{"formula": "Ca(001) on GeO2(0001) (quartz structure)", "xc": "ML-r2SCAN+rVV10 with HSE06 band edges", "Schottky barrier height for electrons [eV]": 0.36}
{"formula": "LaGaO3 (120) covered by Mo (110)", "xc": "ML-r2SCAN+rVV10 with HSE06 band edges", "Schottky barrier height for electrons [eV]": 1.95}
{"formula": "Bi2O3 (−101) covered by Sn (100)", "xc": "ML-r2SCAN+rVV10 with HSE06 band edges", "Schottky barrier height for electrons [eV]": 1.28}
{"formula": "Li2SiO3 (100) covered by TiN (001)", "xc": "ML-r2SCAN+rVV10 with HSE06 band edges", "Schottky barrier height for electrons [eV]": 1.92}
{"formula": "Al-ended LiAlO2 (101) covered by CuAu (101)", "xc": "ML-r2SCAN+rVV10 with HSE06 band edges", "Schottky barrier height for electrons [eV]": 3.50}
{"formula": "HfGeO4 (001) covered by K (110)", "xc": "ML-r2SCAN+rVV10 with HSE06 band edges", "Schottky barrier height for electrons [eV]": 1.07}
{"formula": "SrF2 (111) covered by Y (0001)", "xc": "ML-r2SCAN+rVV10 with HSE06 band edges", "Schottky barrier height for electrons [eV]": 1.61}
{"formula": "Nb2O5 (111) covered by RuAl (110)", "xc": "ML-r2SCAN+rVV10 with HSE06 band edges", "Schottky barrier height for electrons [eV]": 0.55}
{"formula": "Sb2O3 (100) covered by Pd (111)", "xc": "ML-r2SCAN+rVV10 with HSE06 band edges", "Schottky barrier height for electrons [eV]": 1.61}
{"formula": "Al2SiO5 (101) covered by Be (0001)", "xc": "ML-r2SCAN+rVV10 with HSE06 band edges", "Schottky barrier height for electrons [eV]": 2.96}
{"formula": "MgSiN2 (100) covered by Pd (111)", "xc": "ML-r2SCAN+rVV10 with HSE06 band edges", "Schottky barrier height for electrons [eV]": 3.62}
{"formula": "LaScO3 (100) covered by Ni (001)", "xc": "ML-r2SCAN+rVV10 with HSE06 band edges", "Schottky barrier height for electrons [eV]": 2.27}
{"formula": "Sr2TiO4 (001) covered by Tl (0001)", "xc": "ML-r2SCAN+rVV10 with HSE06 band edges", "Schottky barrier height for electrons [eV]": 0.93}
{"formula": "rutile-structured SiO2 (100) covered by Os (0001)", "xc": "ML-r2SCAN+rVV10 with HSE06 band edges", "Schottky barrier height for electrons [eV]": 3.04}
{"formula": "LiGaO2 (100) covered by Mg (0001)", "xc": "ML-r2SCAN+rVV10 with HSE06 band edges", "Schottky barrier height for electrons [eV]": 0.79}
{"formula": "SnO2 (100) covered by Sc (0001)", "xc": "ML-r2SCAN+rVV10 with HSE06 band edges", "Schottky barrier height for electrons [eV]": -0.43}
{"formula": "La-ended La2SiO5 (010) covered by K (110)", "xc": "ML-r2SCAN+rVV10 with HSE06 band edges", "Schottky barrier height for electrons [eV]": 1.26}
{"formula": "LaInO3 (010) covered by Al (111)", "xc": "ML-r2SCAN+rVV10 with HSE06 band edges", "Schottky barrier height for electrons [eV]": 1.11}
{"formula": "Sn(100) on ZrO2(210) (polar orthorhombic hafnia structure)", "xc": "ML-r2SCAN+rVV10 with HSE06 band edges", "Schottky barrier height for electrons [eV]": 1.83}
{"formula": "SrMoO4 (001) covered by Pt (001)", "xc": "ML-r2SCAN+rVV10 with HSE06 band edges", "Schottky barrier height for electrons [eV]": 1.60}
{"formula": "Ca-ended CaZrO3 (010) covered by CoAl (110)", "xc": "ML-r2SCAN+rVV10 with HSE06 band edges", "Schottky barrier height for electrons [eV]": 1.86}
{"formula": "BaO (001) covered by Fe (110)", "xc": "ML-r2SCAN+rVV10 with HSE06 band edges", "Schottky barrier height for electrons [eV]": 0.68}
{"formula": "BaSO4 (100) covered by NiAl (110)", "xc": "ML-r2SCAN+rVV10 with HSE06 band edges", "Schottky barrier height for electrons [eV]": 3.10}
{"formula": "BaF2 (111) covered by Ni (111)", "xc": "ML-r2SCAN+rVV10 with HSE06 band edges", "Schottky barrier height for electrons [eV]": 3.40}